About these data: all values are estimated by a machine-learned model of the named method and are neither calculated nor measured. Some random noise has been added.

Property: film-substrate work of separation (including relaxation, with the impurity remaining on the surface where it is more stable); system: the V(110)-on-Zr-ended Zr2SnC(0001) (211 MAX structure) interface carrying a sheet density of 9.2e14 Cl atoms per cm² (remark: this method has passed no lab check, and failed one on pairs that react); ML-r2SCAN+rVV10 value: about 0.59 J/m2.
Going by ML-r2SCAN, the relaxed work of adhesion for TiN(001) on Ta3N5(110) (pseudobrookite structure) with 9.8 atoms of S per square nanometre between them (remark: not checked against measurements) should be 0.2 J/m².
Here the defect-pair binding energy for one Au atom in an interstitial position adjacent to substitutional H on the O site in cuprite Cu2O (remark: all defects neutral) is given by ML-HSE06 as 1.57 eV.
The predicted segregation energy (best interface site versus semiconductor bulk, negative values favour pile-up) for a single Fe interstitial at an interface site in the HfSi2/Ge(110) stack (remark: an idealized interface), using ML-r2SCAN, is -3.71 eV.
The ML-r2SCAN interfacial segregation energy for the Cr interstitial sitting between the Pt2Ge film and the Si(111) surface (remark: an idealized interface) is -1.24 eV.
The entry for one Mo atom in an interstitial position and the Li_i defect in adjacent positions in the Si (Fd-3m) lattice records the ML-HSE06 neutral complex binding energy as 0.7 eV.
With the ML-r2SCAN+rVV10 functional, the work of separation (relaxed separated slabs minus the joined interface, per unit area, with the impurity on its preferred side) for Ni(111) bonded to matlockite-type LaOBr(001) with C at a coverage of 1/3 ML in between (remark: this method failed a lab check: a work of adhesion's change between two substrates) works out to about 0.40 J/m².
Our ML-r2SCAN estimate of the solute segregation energy (energy with the dopant at its preferred interface site less that with it in the semiconductor) for S on a host lattice site at the TaC/Ge(001) interface (remark: an idealized interface) is -2.8 eV.
[ML-HSE06] The capture energy (drop in energy on adding one neutral interstitial to the neutral cluster) for a vacancy with three Mg on neighbouring lattice sites in Si after capturing an interstitial F atom is 3.4 eV.
What does ML-HSE06 give for the overall binding energy of the dopant-decorated vacancy BeIn2V in germanium (remark: all defects neutral)? 2.64 eV.
For a complex of one Cu atom in an interstitial position and Au at an interstitial site at nearest-neighbour separation in zinc-blende ZnTe, the neutral complex binding energy at the ML-HSE06 level of theory is 0.97 eV.
Note that the ML-r2SCAN dopant segregation energy (positive if the dopant prefers the semiconductor interior to every interface site) for one W atom in an interstitial position located at the SiGe(001)/VPt3 (relaxed from COD 2311011) boundary (remark: an idealized interface) is -3.1 eV.
